These calculated values have been blurred a little, so none is exact

formula, symmetry, system, functional, remark, result
alpha-quartz SiO2, #154, defect pair of B on the Si site and a missing O atom (B(Si)–V(O)), approximate HSE06, -, "E_b (B(Si) (q = -1) + V(O) (q = +2) -> (B(Si)-V(O)) (q = +1), > 0 is attractive) 4.84 eV"
2H-WS2, P63/mmc, N on S's site next to Ta on W's site, approximate HSE06, -, "E_b (Fermi energy at the conduction band edge, > 0 is attractive) -0.45 eV"
HfO2, #29, defect pair of Si on the Hf site and a missing Hf atom (Si(Hf)–V(Hf)), approximate HSE06, Si_Hf–v_Hf(-4) may not be converged; v_Hf(-4) may not be converged; v_Hf can rearrange into a lower defect, "E_b (Fermi energy at the conduction band edge, > 0 is attractive) -0.77 eV"
antiferrodistortive SrTiO3, -, defect pair of Al on the Ti site and a missing Sr atom (Al(Ti)–V(Sr)), approximate HSE06, "sensitive to the host's soft mode; the perfect host can distort, which the reference lacks; the host may rearrange around Al_Ti–v_Sr(0); the host may rearrange around v_Sr(0)", "E_b (Fermi level at the host's own trapped hole's level, > 0 is attractive) 0.58 eV"
zinc-blende ZnSe, F-43m, vacancy of Zn next to a vacancy of Zn, approximate HSE06, v_Zn–v_Zn(0) can rearrange into a lower defect; the host may rearrange around v_Zn–v_Zn(0); v_Zn–v_Zn can rearrange into a lower defect, "E_b (neutral pair from neutral constituents, > 0 is attractive) 0.54 eV"
wurtzite AlN, -, defect pair of B on the Al site and a N self-interstitial (B(Al)–N(i)), approximate HSE06, -, "E_b (B(Al) (q = 0) + N(i) (q = 0) -> (B(Al)-N(i)) (q = 0), > 0 is attractive) 2.15 eV"
HfZrO4, Pc, "vacancy of Hf next to a vacancy of O, an ordered alloy", approximate HSE06, v_Hf–v_O(-6) may not be converged; v_Hf can rearrange into a lower defect, "E_b (V(Hf) (q = -4) + V(O) (q = -2) -> (V(Hf)-V(O)) (q = -6), > 0 is attractive) -0.8 eV"
h-BN, P63/mmc, Al on B's site next to Al on B's site, approximate HSE06, Al_B–Al_B(0) has rearranged away from the named sites, "E_b (neutral pair from neutral constituents, > 0 is attractive) 0.07 eV"
Ge-I, -, defect pair of a substitutional Sn impurity and a substitutional Sn impurity (Sn(Ge)–Sn(Ge)), approximate HSE06, -, "E_b (Sn(Ge) (q = 0) + Sn(Ge) (q = 0) -> (Sn(Ge)-Sn(Ge)) (q = 0), > 0 is attractive) -0.52 eV"
alpha-Al2O3, -, defect pair of C on the O site and a missing O atom (C(O)–V(O)), approximate HSE06, C_O–v_O(+4) may not be converged, "E_b (C(O) (q = +2) + V(O) (q = +2) -> (C(O)-V(O)) (q = +4), > 0 is attractive) -0.23 eV"
cassiterite (SnO2), -, defect pair of F on the O site and Ga on the Sn site (F(O)–Ga(Sn)), approximate HSE06, -, "E_b (F(O) (q = +1) + Ga(Sn) (q = -1) -> (F(O)-Ga(Sn)) (q = 0), > 0 is attractive) 0.8 eV"
ZB GaAs, -, defect pair of an As-on-Ga antisite defect and Zn on the Ga site (As(Ga)–Zn(Ga)), approximate HSE06, -, "E_b (Fermi energy at mid-gap, > 0 is attractive) 0.46 eV"
InGaZnO4, P2/m, "Sn on Ga's site next to Zn on Ga's site, an ordered alloy", approximate HSE06, -, "E_b (Fermi energy at the valence band edge, > 0 is attractive) 0.31 eV"
diamond cubic Si, #227, defect pair of a substitutional Te impurity and an interstitial C atom (Te(Si)–C(i)), approximate HSE06, the host may rearrange around Te_Si–C_i(0), "E_b (neutral pair from neutral constituents, > 0 is attractive) 1.84 eV"
4H-SiC, -, defect pair of S on the C site and an interstitial H atom (S(C)–H(i)), approximate HSE06, -, "E_b (neutral pair from neutral constituents, > 0 is attractive) 2.9 eV"
zinc blende InP, #216, defect pair of C on the P site and Cd on the In site (C(P)–Cd(In)), approximate HSE06, C_P–Cd_In can rearrange into a lower defect, "E_b (C(P) (q = -1) + Cd(In) (q = -1) -> (C(P)-Cd(In)) (q = -2), > 0 is attractive) -0.56 eV"
β-Ga2O3, -, defect pair of F on the O site and F on the O site (F(O)–F(O)), approximate HSE06, -, "E_b (neutral pair from neutral constituents, > 0 is attractive) -0.43 eV"
monoclinic ZrO2, P21/c, F on O's site next to Nb on Zr's site, approximate HSE06, -, "E_b (F(O) (q = +1) + Nb(Zr) (q = 0) -> (F(O)-Nb(Zr)) (q = +1), > 0 is attractive) -0.01 eV"
anatase TiO2, -, defect pair of F on the O site and F on the O site (F(O)–F(O)), approximate HSE06, -, "E_b (neutral pair from neutral constituents, > 0 is attractive) -0.31 eV"
cubic Sc2O3, Ia-3, Al on Sc's site next to N on O's site, approximate HSE06, -, "E_b (Al(Sc) (q = 0) + N(O) (q = +2) -> (Al(Sc)-N(O)) (q = +2), > 0 is attractive) 0.77 eV"
wurtzite GaN, -, defect pair of a missing Ga atom and an interstitial H atom (V(Ga)–H(i)), approximate HSE06, -, "E_b (V(Ga) (q = 0) + H(i) (q = +1) -> (V(Ga)-H(i)) (q = +1), > 0 is attractive) 3.12 eV"
ZrSiO4, #141, defect pair of F on the O site and F on the O site (F(O)–F(O)), approximate HSE06, the host may rearrange around F_O(-1), "E_b (F(O) (q = -1) + F(O) (q = -1) -> (F(O)-F(O)) (q = -2), > 0 is attractive) -0.22 eV"
rhombohedral LaAlO3, -, defect pair of Ca on the La site and Hf on the Al site (Ca(La)–Hf(Al)), approximate HSE06, -, "E_b (Fermi energy at the conduction band edge, > 0 is attractive) 0.16 eV"
zinc blende Si0.5Ge0.5, #216, "defect pair of B on the Ge site and a missing Ge atom (B(Ge)–V(Ge)), atomically ordered alloy", approximate HSE06, B_Ge–v_Ge(0) can rearrange into a lower defect; v_Ge(0) can rearrange into a lower defect, "E_b (neutral pair from neutral constituents, > 0 is attractive) 0.92 eV"